Estimates, from a fitted model

Columns: ML-estimated electron effective mass [m₀]; ML-estimated energy of formation [eV per atom]; ML-estimated energy gap [electron-volts]
LaAl3Pb2O8 = 0.80 -2.8 4.16
PdBr4 = 1.4 -0.26 1.15
Ba3N2 = 0.38 -0.67 0.82
CsSmS1.4Te0.6 = 0.52 -2.0 2.78
Ca1.45Gd0.22Sn0.45Bi0.88O4 = 0.76 -2.5 3.46
Ca4TiAs4 = 1.0 -1.2 0.98
KTa0.6P0.4O3 = 1.0 -2.8 4.17
CsDySe2 = 0.48 -2.0 2.99
KIn5S8 = 0.26 -0.9 2.19
BeSiAs2 = 0.38 -0.29 1.70
CuZr(BO3)2 = 9 -2.7 3.14
InAlZn2O5 = 0.28 -2.3 3.59
InGaMg2O5 (space group P6_3/mmc) = 0.31 -2.5 4.12
Cd1.05Ca0.1In1.7Sn0.15O4 = 0.23 -1.8 3.22
K2SnAs2 (space group Ibam) = 0.25 -0.49 1.21
BiI0.8Cl0.2 = 0.17 -0.38 0.22
AlInTe3 (space group Cc) = 0.35 -0.56 1.40
Sr6Mg3Al4Sn3As14 = 0.29 -0.8 1.00
SrNiCl4 = 9 -1.9 3.43
GaSb0.97P0.03 (space group F-43m) = 0.038 -0.22 0.69
GaLuO6Zn3 = 0.31 -2.4 3.53